All results below come from a machine-learned surrogate that estimates what the named method would give; none is a calculation or measurement. Some random noise has been added.

What does estimated r2SCAN+rVV10 give for the work of adhesion (energy per area to part the interface into relaxed surfaces, leaving the impurity where the energy is lower) of YF3(001) covered first with 8.0e14 atoms/cm² of B and then with Os(0001) (remark: this method failed a lab check: a work of adhesion's change between two substrates)? about 0.5 J/m2.
Evaluating the film-substrate work of separation (including relaxation, with the impurity remaining on the surface where it is more stable) for a layer of Au(111) on a substrate of B-terminated ReB2(0001) with 3.9 atoms/nm² of Cl sandwiched between them (remark: this method has passed no lab check, and failed one on pairs that react) with estimated r2SCAN+rVV10 gives about 0.5 J/m2.
In this work, the relaxed work of separation for the interface between Ba(110) and Sc2O3(110) containing 6.6 atoms/nm² of Cl (remark: not checked against measurements) at the estimated DFT-r2SCAN level is 0.73 J/m2.
Note that the estimated DFT-r2SCAN relaxed work of separation for Cu(001) on Mo2C(111) with 8.2 atoms/nm² of N trapped beneath the film (remark: not checked against measurements) is 1.83 J/m2.
As for Sr(001)/TiC(001) with O at 4.5 atoms per nm² between film and substrate (remark: this method has passed no lab check, and failed one on pairs that react), the impurity-modified work of separation with estimated r2SCAN+rVV10 comes out at 0.53 J/m2.
If estimated DFT-r2SCAN is used for Nb(110) deposited over B at 10.7 atoms per nm² on Pb-terminated PbTiO3(100) (remark: not checked against measurements), the resulting separation energy per unit area (after relaxation, impurity kept on the side that minimizes the energy) is 1.1 J/m2.
The estimated r2SCAN+rVV10 prediction for the relaxed work of separation (cost per unit area of detaching the film, with the impurity on the more favourable face) of Cd(0001) on MoSi2(110) with 3.8e14 S atoms per square centimetre between them (remark: this method has passed no lab check, and failed one on pairs that react) is 0.6 J/m2.
Within the estimated r2SCAN+rVV10 approximation, the interfacial work of separation (both surfaces relaxed, impurity retained by the one that binds it more strongly) for ε-TaN-type TaN(10-11) coated with Os(0001), with 12.6 atoms of N per square nanometre at the boundary (remark: this method has passed no lab check, and failed one on pairs that react) takes the value 2.3 J/m2.
The value we adopt for the estimated r2SCAN+rVV10 work of separation (relaxed, with the impurity staying on whichever surface gives the lower energy) of the Pt(001)/TeO2(101) interface after the addition of B at a dose of 8.5e14 cm^-2 (remark: this method failed a lab check: a work of adhesion's change between two substrates) is 1.67 J/m2.
Estimated DFT-r2SCAN puts the relaxed separation energy per unit area for La2SiO5(100) coated with Co(0001), with Ti at an areal density of 1.9 nm^-2 at the boundary (remark: not checked against measurements) at about 1.67 J/m2.
Based on estimated r2SCAN+rVV10, the relaxed work of separation (cost per unit area of detaching the film, with the impurity on the more favourable face) for a film of In(101) on Nb-terminated NbB2(0001) with an amount of C equivalent to 1/2 ML at the interface (remark: this method has passed no lab check, and failed one on pairs that react) is estimated at about 2.48 J/m2.
The value we adopt for the estimated DFT-r2SCAN relaxed work of separation of Ta(110) on baddeleyite-type HfO2(001) with 7.6e14 atoms/cm² of O trapped beneath the film (remark: not checked against measurements) is 1.6 J/m2.
In the estimated r2SCAN+rVV10 description of Ga(010) deposited over Ti at a coverage of 1/3 ML on NaF(001) (remark: this method failed a lab check: a work of adhesion's change between two substrates), the relaxed work of separation (impurity left on the energetically preferred surface) is 0.5 J/m2.
